face-centered cubic Os, isolated Al solute atom / ML-r²SCAN / heat of solution from its element -0.46 eV
MgS/In<sub>0.125</sub>Ga<sub>0.875</sub>As, coherently strained to (110)-oriented GaSb / ML-HSE06+SOC (remark: this method failed a lab check) / hole barrier from the first layer into the second -2.15 eV
Cu<sub>10</sub>Bi<sub>3</sub>Rh<sub>3</sub>O<sub>17</sub> in R-3 / ML-r²SCAN+U / shear modulus 36.1 GPa
V<sub>2</sub>C (110)/Co (0001) interface / ML-r²SCAN+rVV10 (remark: this method failed a lab check) / work of separation 4.20 J/m²
TmPt3 in P63/mmc, Pt and Tm on each other's sites, charge: 0 / ML-r²SCAN / energy to exchange two nearby atoms 3.69 eV
NbC (100)–single-layer WSi<sub>2</sub>N<sub>4</sub> interface / ML-r²SCAN+rVV10 / unrelaxed work of separation 0.43 J/m²
V<sub>3</sub>Be on a-HfO<sub>2</sub>, interfacial oxygen 2 nm⁻² / ML-r²SCAN (remark: a learned potential made the glass; this method failed a lab check) / effective work function 3.84 eV
glassy Si<sub>0.58</sub>Al<sub>0.42</sub>O<sub>0.72</sub>N<sub>0.72</sub> / ML-r²SCAN+rVV10 (remark: a learned potential made the glass) / Young's modulus 180 GPa
KTaO<sub>3</sub> (110)/Ni (111) interface / ML-r²SCAN+rVV10 with HSE06 band edges / electron barrier -0.20 eV
stack with a mixed oxide of vanadium (75%) and beryllium (25%) between amorphous SiO<sub>2</sub> and amorphous HfO<sub>2</sub> / ML-r²SCAN (remark: a learned potential made the glass; this method failed a lab check; the HfO2 is largely crystalline) / threshold shift -0.088 V
BaCoO<sub>3</sub> in C2, at 300 K / ML-r²SCAN+U / isotopically pure lattice thermal conductivity 5.5 W/(m K)
GaAs0.375Sb0.625/GaAs0.1875Sb0.8125 on GaAs(001) / ML-HSE06+SOC (remark: this method failed a lab check) / hole barrier from the first layer into the second -0.18 eV
Ta<sub>4</sub>SiS<sub>2</sub> in I4/mcm / ML-r²SCAN / plasma frequency 3.08 eV
Li<sub>2</sub>CuTe<sub>2</sub>O<sub>8</sub> in P-1 / ML-r²SCAN+U / shear modulus 43.0 GPa
Na2GeSe3 in Imm2, Na and Ge on each other's sites, charge: 0 / ML-r²SCAN / energy to exchange two nearby atoms 1.74 eV
glassy Ta<sub>2</sub>O<sub>5</sub>–SiO<sub>2</sub>–Nb<sub>2</sub>O<sub>5</sub> (47.2 mol% Ta<sub>2</sub>O<sub>5</sub>, 40 mol% SiO<sub>2</sub>, 12.8 mol% Nb<sub>2</sub>O<sub>5</sub>) / ML-r²SCAN+rVV10 (remark: a learned potential made the glass) / Young's modulus 78 GPa
glassy SiO<sub>2</sub>–MgO–Al<sub>2</sub>O<sub>3</sub> (68.1 mol% SiO<sub>2</sub>, 23.8 mol% MgO, 8.1 mol% Al<sub>2</sub>O<sub>3</sub>) / an ML model of a learned potential / density 2.42 g/cm³
TlCdZrF<sub>7</sub> in Cmcm / ML-r²SCAN / electron effective mass 1.07 m_e
(221) SrHfAlZn<sub>2</sub>In<sub>2</sub> surface in Cm / ML-r²SCAN+rVV10 / work function 3.90 eV
perovskite LaLuO<sub>3</sub> (100)/rhombohedral AlF<sub>3</sub> (0001) stack / ML-r²SCAN+rVV10 (remark: this method failed a lab check) / work of separation 2.11 J/m²
Zn<sub>0.375</sub>Cd<sub>0.625</sub>Se/Zn<sub>0.4375</sub>Cd<sub>0.1875</sub>Mg<sub>0.375</sub>S<sub>0.375</sub>Se<sub>0.625</sub>, coherently strained to (001)-oriented AlAs<sub>0.25</sub>P<sub>0.75</sub> / ML-HSE06+SOC (remark: this method failed a lab check) / hole barrier from the first layer into the second 0.58 eV
cubic ScSe (100)/cubic Ge (110) contact, lattice match 2 / ML-r²SCAN+rVV10 with HSE06 band edges (remark: this method failed a lab check) / electron barrier 0.89 eV
La<sub>32</sub>CrPt<sub>12</sub>Rh<sub>3</sub> in R3m / ML-r²SCAN+rVV10 / estimated band gap 0.00 eV
W7PtS24 in P1 / ML-r²SCAN+U / formation energy -0.54 eV/atom
BaBi<sub>2</sub>SnS<sub>6</sub> in R3 / ML-r²SCAN+rVV10 / electron effective mass 0.82 m_e
Ba5Se4S in Immm, H on S's site / ML-DD-RSH-CAM (remark: further charges may be stable) / transition level above valence band (+1/0) 2.91 eV
Mo2AsS2O13 in Imm2 / ML-HSE / estimated band gap 2.08 eV
VTcSe4 in Cm / ML-r²SCAN+rVV10 / formation energy -0.71 eV/atom
Y8Sn5P in P4/mmm / ML-r²SCAN (remark: without LO-TO splitting) / highest zone-center phonon 271 cm-1
CsSc<sub>6</sub>Zr<sub>3</sub>Se<sub>12</sub> in P-62m / ML-r²SCAN+rVV10 / shear modulus 21.8 GPa
Zn<sub>15</sub>GeO<sub>16</sub> in I-43m / ML-HSE / estimated band gap 1.12 eV
WSe<sub>2</sub> in R3m, single W ↔ Se site swap, charge: 0 / ML-r²SCAN+rVV10 / energy to exchange two nearby atoms 9.60 eV